# Approximate values from a learned model

With ML-r2SCAN+rVV10, we obtain for C17H14NOP in P-1 an effective mass (holes) of 10.6 m₀.